Estimated by a model fitted to DFT

According to ML-HSE06 hybrid DFT, Ta migration by the interstitial mechanism in HfZrO4 (space group Pc) (ordered ferroelectric, charge +5) has a migration barrier of 2.54 eV.
At the ML-r2SCAN meta-GGA level, Si migration by the interstitial mechanism in Cu2O (space group Pn-3m) (cuprite, charge 0) shows a migration barrier of 0.74 eV.
At the ML-r2SCAN meta-GGA level, interstitial Pd (Pd_i) diffusion in zinc-blende BAs (q=+2) shows a migration barrier of 1.43 eV.
According to ML-predicted r2SCAN meta-GGA, diffusion of the Ru_Si-V_Si complex in 4H-SiC (q=0) has a migration barrier of 4.68 eV.
According to ML-estimated r2SCAN meta-GGA, interstitial W (W_i) diffusion in zinc-blende GaP (q=+2) has a migration barrier of 1.27 eV.
According to surrogate r2SCAN meta-GGA, interstitial Nb (Nb_i) diffusion in wurtzite ZnO (q=+2) has a migration barrier of 1.03 eV.
According to estimated HSE06 hybrid DFT, interstitial B (B_i) diffusion in wurtzite AlN (q=+1) has a migration barrier of 1.34 eV.
According to ML-predicted r2SCAN meta-GGA, Si migration by the vacancy mechanism in TaC (space group Fm-3m) (rock-salt, on Ta's site, paired with a vacancy of Ta) has a migration barrier of 4.75 eV.
At the ML-r2SCAN meta-GGA level, interstitial Mo (Mo_i) diffusion in diamond-cubic C (q=+2) shows a migration barrier of 3.41 eV.
At the surrogate HSE06 hybrid DFT level, diffusion of the Br_O-V_O complex in corundum Al2O3 (q=+1) shows a migration barrier of 4.68 eV.
At the ML-HSE06 hybrid DFT level, diffusion of the Cl_O-V_O complex in bixbyite Y2O3 (q=+1) shows a migration barrier of 2.79 eV.
According to ML-HSE06 hybrid DFT, W migration by the vacancy mechanism in In2O3 (space group Ia-3) (bixbyite, on In's site, paired with a vacancy of In, charge 0) has a migration barrier of 3.35 eV.
According to ML-r2SCAN meta-GGA, C migration by the vacancy mechanism in Y3Al5O12 (space group Ia-3d) (garnet, on O's site, paired with a vacancy of O, charge -2) has a migration barrier of 3.52 eV.
At the ML-estimated r2SCAN meta-GGA level, interstitial vanadium diffusion in β-Ga2O3 (q=+4) shows a migration barrier of 0.94 eV.
At the surrogate r2SCAN meta-GGA level, Zr migration by the interstitial mechanism in AlAs (space group F-43m) (zinc-blende, charge +2) shows a migration barrier of 1.75 eV.
At the surrogate HSE06 hybrid DFT level, interstitial Re (Re_i) diffusion in zinc-blende InP (q=+2) shows a migration barrier of 1.25 eV.
According to surrogate HSE06 hybrid DFT, diffusion of the As_Te-V_Te complex in zinc-blende ZnTe (q=+1) has a migration barrier of 1.59 eV.
At the ML-r2SCAN meta-GGA level, W migration by the interstitial mechanism in GaSb (space group F-43m) (zinc-blende, charge +2) shows a migration barrier of 1.18 eV.
According to surrogate r2SCAN meta-GGA, diffusion of the F_Si-V_Si complex in C54 TiSi2 has a migration barrier of 1.07 eV.
According to ML-HSE06 hybrid DFT, interstitial Cl (Cl_i) diffusion in diamond-cubic Ge (q=-1) has a migration barrier of 1.22 eV.
At the surrogate HSE06 hybrid DFT level, interstitial Si (Si_i) diffusion in monoclinic ZrO2 (q=0) shows a migration barrier of 2.23 eV.
According to surrogate r2SCAN meta-GGA, diffusion of the Sb_W-V_W complex in bcc W has a migration barrier of 2.19 eV.
At the ML-r2SCAN meta-GGA level, diffusion of the W_Si-V_Si complex in fluorite-type CoSi2 shows a migration barrier of 2.35 eV.
According to estimated HSE06 hybrid DFT, interstitial Bi (Bi_i) diffusion in zinc-blende CdTe (q=+1) has a migration barrier of 0.8 eV.